compound & theory & shortest distance across [Å] \\
\hline
Fm-3m GeTe(110) with a P-6m2 MoC(10-11) overlayer & ML-r2SCAN+rVV10 & 2.16 \\
P4/nmm BiOI(001) with an I4₁md TaAs(001) overlayer & ML-r2SCAN+rVV10 & 2.80 \\
P-62m CaAgAs(0001) on I-42m Ag2ZnSnS4(001) & ML-r2SCAN+rVV10 & 2.55 \\
R-3m BaSiF₆(10-10) with a Pa-3 RuS₂(100) overlayer & ML-r2SCAN+rVV10 & 2.45 \\
Fm-3m BaF2(111) on P63/mmc Ru(10-10) & ML-r2SCAN+rVV10 & 2.15 \\
Fd-3m Ge(100) with a Pnnm PtO₂(110) overlayer & ML-r2SCAN+rVV10 & 1.82 \\
R-3m PtCoO2(01-12) on Fd-3m ZrW2(111) & ML-r2SCAN+rVV10 & 2.04 \\
R-3c InF₃(01-12) with an I4₁md TaP(101) overlayer & ML-r2SCAN+rVV10 & 1.96 \\
Cmcm BaPdS₂(110) with a Fd-3m ZrMo₂(111) overlayer & ML-r2SCAN+rVV10 & 2.39 \\
P6/mmm BaAg5(11-21) on Im-3m Li(110) & ML-r2SCAN+rVV10 & 2.60 \\
P63/mmc K3P(10-10) on P21/m Bi2In4S9(001) & ML-r2SCAN+rVV10 & 2.53 \\
Pmc2₁ AlInN₂(100) [wurtzite (11-20)] with a Pm-3m FeCo(110) overlayer & ML-r2SCAN+rVV10 & 1.97 \\
Fm-3m LaMg₃(100) with a P4/mbm RbAlF₄(001) overlayer & ML-r2SCAN+rVV10 & 3.23 \\
Pnma CaTiO₃(100) with an I4/mmm Gd₂BiO₂(001) overlayer, coincidence cell 2 & ML-r2SCAN+rVV10 & 2.31 \\
Pm-3m BaNbO₃(111) with an I4/mmm Bi₂O₂Se(112) overlayer & ML-r2SCAN+rVV10 & 2.08 \\
P-3m1 HfTe₂(0001) with a Cmcm ScGe₂(010) overlayer & ML-r2SCAN+rVV10 & 2.99 \\
Pc Ag₂ZnSiS₄(010) with a P4/nmm SnO(001) overlayer & ML-r2SCAN+rVV10 & 2.82 \\
Pm-3m Ba₃SnO(111) with a P4₂/mnm TaO₂(100) overlayer & ML-r2SCAN+rVV10 & 2.40 \\
Pnma TiSi(110) with a R-3m As(0001) overlayer & ML-r2SCAN+rVV10 & 2.41 \\
P4/nmm BiOF(001) with a Fd-3m Ge(110) overlayer & ML-r2SCAN+rVV10 & 2.00 \\
Pnnm CaCl₂(110) with a Pmmn CuTe(001) overlayer, coincidence cell 2 & ML-r2SCAN+rVV10 & 3.50 \\
P-3m1 SrZn₂As₂(10-11) with an Im-3m Nb(100) overlayer & ML-r2SCAN+rVV10 & 2.63 \\
Cmcm FeAl₆(111) with a Pa-3 PdAs₂(100) overlayer & ML-r2SCAN+rVV10 & 2.34 \\
Pm-3m ScF₃(110) with a P6₃/mmc WSe₂(0001) overlayer, coincidence cell 3 & ML-r2SCAN+rVV10 & 3.06 \\
Pnnm Pd₂B(110) with a Cmcm TaB(111) overlayer & ML-r2SCAN+rVV10 & 2.02 \\
P6₃/mcm Hf₅Ge₃(10-10) with a Pnma Ni₂Si(001) overlayer & ML-r2SCAN+rVV10 & 2.36 \\
Fd-3m Si(110) with a Fm-3m Co₂MnSi(110) overlayer & ML-r2SCAN+rVV10 & 2.23 \\
P2/c ScTaO₄(010) with a Fd-3m Ti₂C(100) overlayer & ML-r2SCAN+rVV10 & 1.96 \\
P4/mmm MnAl(201) with a Fm-3m NiSi₂(110) overlayer & ML-r2SCAN+rVV10 & 2.41 \\
I4/mmm Cs₂HgO₂(001) with a Fd-3m Ti₂C(110) overlayer & ML-r2SCAN+rVV10 & 1.83 \\
Fm-3m BaSe(100) with a Pnma MoO₃(100) overlayer & ML-r2SCAN+rVV10 & 2.80 \\
P21/m MoTe2(001) on I4/mcm Co2B(101) & ML-r2SCAN+rVV10 & 2.42 \\